Machine-learning estimates, not calculations

[surrogate r²SCAN+rVV10] I4/mcm Ta2Si(101) on P63/mmc WB2(0001): ideal work of separation (W_sep) = 4.97 J/m²
[surrogate r²SCAN+rVV10] Fm-3m Co2FeAl(110) on P-6m2 WN(10-10): ideal work of separation (W_sep) = 2.52 J/m²
[surrogate r²SCAN+rVV10] PbS (100) (Fm-3m) with an AlTi4N3 (0001) (P6_3/mmc) overlayer (remark: this method failed a lab check: work of separation): ideal work of separation (W_sep) = 3.5 J/m²
[surrogate r²SCAN+rVV10] NaO (0001) (P-62m) with a NbSe2 (0001) (P6_3/mmc) overlayer (remark: this method failed a lab check: work of separation): ideal work of separation (W_sep) = 0.65 J/m²
[surrogate r²SCAN+rVV10] Au (110) (Fm-3m) with a ScGe (010) (Cmcm) overlayer: ideal work of separation (W_sep) = 2.78 J/m²
[surrogate r²SCAN+rVV10] BaCl2 (100) (Pnma) with a TlI (001) (Cmcm) overlayer: ideal work of separation (W_sep) = 0.44 J/m²
[surrogate r²SCAN+rVV10] Nb5N6 (0001) (P6_3/mcm) with a LuS (100) (Fm-3m) overlayer: ideal work of separation (W_sep) = 1.32 J/m²
[surrogate r²SCAN+rVV10] NaTaO3 (010) covered by Os (0001) (remark: this method failed a lab check: a work of adhesion's change between two substrates): separation work = 0.95 J/m²
[surrogate r²SCAN+rVV10] I-4 Zr3Te(110) on Pm-3m BaMoO3(110): ideal work of separation (W_sep) = 3.08 J/m²
[surrogate r²SCAN+rVV10] KCl (110) (Fm-3m) with an Er (0001) (P6_3/mmc) overlayer (remark: this method failed a lab check: work of separation): ideal work of separation (W_sep) = 0.47 J/m²
[surrogate r²SCAN+rVV10] Pnma SrRuO3(100) on Pm-3m NdCd(100): ideal work of separation (W_sep) = 3.68 J/m²
[surrogate r²SCAN+rVV10] Ni3Sn4 (100) (C2/m) with a Ta2AlC (0001) (P6_3/mmc) overlayer: ideal work of separation (W_sep) = 4 J/m²
[surrogate r²SCAN+rVV10] ThCl4 (101) (I4_1/amd) with a GaGeTe (0001) (R-3m) overlayer: ideal work of separation (W_sep) = 0.16 J/m²
[surrogate r²SCAN+rVV10] HfMo2 (111) (Fd-3m) with a NdHg (111) (Pm-3m) overlayer: ideal work of separation (W_sep) = 3.78 J/m²
[surrogate r²SCAN+rVV10] CaSnO3 (100) (Pnma) with a NdPt2 (110) (Fd-3m) overlayer (remark: this method failed a lab check: work of separation): ideal work of separation (W_sep) = 2.47 J/m²
[surrogate r²SCAN+rVV10] P6/mmm FeSn(0001) on Im-3m W(111): ideal work of separation (W_sep) = 5 J/m²
[surrogate r²SCAN+rVV10] Ga2AsP (001) (P-4m2) [zincblende (100)] with a TaSb2 (001) (C2/m) overlayer (remark: this method failed a lab check: work of separation): ideal work of separation (W_sep) = 2.01 J/m²
[surrogate r²SCAN+rVV10] Ho2O2Se (01-11) (P-3m1) with a Sr3SnO (100) (Pm-3m) overlayer (remark: this method failed a lab check: work of separation): ideal work of separation (W_sep) = 1.44 J/m²
[surrogate r²SCAN+rVV10] AcH2 (111) (Fm-3m) with a MoC (10-10) (P-6m2) overlayer: ideal work of separation (W_sep) = 2.82 J/m²
[surrogate r²SCAN+rVV10] P63/mmc Mg(10-11) on Fm-3m Al(100): ideal work of separation (W_sep) = 1.66 J/m²
[surrogate r²SCAN+rVV10] Pn-3m Ag2O(110) on P42/mnm SnO2(110): ideal work of separation (W_sep) = 1.14 J/m²
[surrogate r²SCAN+rVV10] CrBr3 (0001) (R-3) with a Co2Al9 (101) (P2_1/c) overlayer (remark: this method failed a lab check: work of separation): ideal work of separation (W_sep) = 0.44 J/m²
[surrogate r²SCAN+rVV10] SrMg (100) (Pm-3m) with a ZrNi3 (10-10) (P6_3/mmc) overlayer: ideal work of separation (W_sep) = 2.77 J/m²
[surrogate r²SCAN+rVV10] LaGa2 (10-11) (P6/mmm) with an Ac (100) (Fm-3m) overlayer: ideal work of separation (W_sep) = 1.82 J/m²
[surrogate r²SCAN+rVV10] RuAl (111) (Pm-3m) with a FeNi (101) (P4/mmm) overlayer: ideal work of separation (W_sep) = 4.24 J/m²
[surrogate r²SCAN+rVV10] LaAlO3 (110) (Pm-3m) with a BaMoO4 (001) (I4_1/a) overlayer: ideal work of separation (W_sep) = 1.14 J/m²
[surrogate r²SCAN+rVV10] Fm-3m Cs2PbCl6(110) on Pm-3m TlCl(110): ideal work of separation (W_sep) = 0.22 J/m²
[surrogate r²SCAN+rVV10] Mo-terminated Mo3Si (001) covered by Pb (111) (remark: this method has passed no lab check, and failed one on pairs that react): separation work = 2.13 J/m²
[surrogate r²SCAN+rVV10] Fm-3m LaMg3(100) on P6/mmm YB2(10-11): ideal work of separation (W_sep) = 1.94 J/m²
[surrogate r²SCAN+rVV10] YGe (010) (Cmcm) with an Y3Ge5 (001) (Fdd2) overlayer: ideal work of separation (W_sep) = 1.81 J/m²
[surrogate r²SCAN+rVV10] K3AuO (110) (Pm-3m) with a TmAu (100) (Pm-3m) overlayer (remark: this method failed a lab check: work of separation): ideal work of separation (W_sep) = 1.05 J/m²
[surrogate r²SCAN+rVV10] Im-3m Li(100) on I4/mmm TiAl3(101): ideal work of separation (W_sep) = 2.06 J/m²